{"formula": "Al72N24O71Po", "sg": "Cm, No. 8", "xc": "ML-DFT (r2SCAN)", "highest polar LO phonon frequency [1/cm]": 1017}
{"formula": "LiGaSeS", "sg": "I212121", "xc": "ML-r²SCAN and r²SCAN+rVV10", "highest polar LO phonon frequency [1/cm]": 419}
{"formula": "KO24Sr2Tl7U6", "sg": "R3, No. 146", "xc": "ML-DFT (r2SCAN)", "highest polar LO phonon frequency [1/cm]": 785}
{"formula": "MoP2S2", "sg": "P3m1, No. 156", "xc": "ML-r²SCAN and r²SCAN+rVV10", "highest polar LO phonon frequency [1/cm]": 535}
{"formula": "Mg2S3Zn", "sg": "Fdd2, No. 43", "xc": "ML-DFT (r2SCAN)", "highest polar LO phonon frequency [1/cm]": 419}
{"formula": "LiLuO7SW", "sg": "P2_1/c, No. 14", "xc": "ML-DFT (r2SCAN)", "highest polar LO phonon frequency [1/cm]": 1111}
{"formula": "BiSb3Se6", "sg": "Cm, No. 8", "xc": "ML-r²SCAN+rVV10 and r²SCAN", "highest polar LO phonon frequency [1/cm]": 210}
{"formula": "Ga2Mg3S6", "sg": "C2/c, No. 15", "xc": "ML-r²SCAN and r²SCAN+rVV10", "highest polar LO phonon frequency [1/cm]": 455}
{"formula": "Ba2Ag2TeSeF2", "sg": "P4mm", "xc": "ML-DFT (r2SCAN)", "highest polar LO phonon frequency [1/cm]": 315}
{"formula": "CaGaGeO6Y", "sg": "Pm, No. 6", "xc": "ML-DFT (r2SCAN)", "highest polar LO phonon frequency [1/cm]": 745}
{"formula": "AgBiSCl2", "sg": "Cmcm", "xc": "ML-DFT (r2SCAN)", "highest polar LO phonon frequency [1/cm]": 308}
{"formula": "FO3PRb2", "sg": "Pnma, No. 62", "xc": "ML-DFT (r2SCAN)", "highest polar LO phonon frequency [1/cm]": 1221}